Machine-learning estimates, not calculations

At the ML-estimated r2SCAN+rVV10 level, tetragonal PbTiO3(100) with a hexagonal WC(10-10) overlayer (remark: this method failed a lab check: work of separation) shows a work of separation per unit area of 1.39 J/m2.
At the ML-estimated r2SCAN+rVV10 level, tetragonal NbAs(001) with a tetragonal Nb4N5(001) overlayer shows a work of separation per unit area of 3.94 J/m2.
According to ML-estimated r2SCAN+rVV10, Fm-3m ZrN(100) on I4/mmm NbGa3(101) has a work of separation per unit area of 2.04 J/m2.
At the ML-estimated r2SCAN+rVV10 level, P2/c InTaO4(110) on P-3m1 Cs2PtC2(10-10) shows a work of separation per unit area of 0.89 J/m2.